Estimates, from a fitted model

For each compound: ML-estimated bandgap [eV]; ML-estimated mean atomic volume [Å³]; ML-estimated shear modulus [GPa]; ML-estimated bulk modulus [GPa]
TlBiPbS3 | 0.56, 26, 22.3, 40.3
C24.44O1.56F16 [P-1] | 2.45, 12.1, 5.0, 11.2
FeBi1.94As0.06O4 | 1.75, 15.3, 25.0, 58
LuV2FeO8 | 1.98, 13.0, 45.4, 107
MnH4K0.4N1.6 [I41/acd] | 3.23, 10.4, 18.2, 28.0
Tl4(ZrSe5)3 | 1.11, 27, 14.5, 29.3
CoV2BiO8 | 1.45, 12.4, 42.5, 87
Sb2S0.1Se2.9 | 1.16, 27, 14.0, 29.7
MoSe0.8Te1.2 | 1.17, 23, 30.5, 43.1
ordered CdGeAs1.5P0.5 | 0.92, 24, 30.8, 70
NiGaCrO4 | 3.11, 10.1, 82, 206
CuNiPbS4 | 0.56, 19.0, 23.7, 66
Zr3Ni3Bi4 | 0.06, 20, 54, 107
SrAl2Se2S2 | 4.35, 25, 23.6, 39.7
SiPbS3 | 2.63, 24, 17.2, 31.1
K2TiCu1.98Tl0.02S4 | 2.09, 22, 20.1, 35.9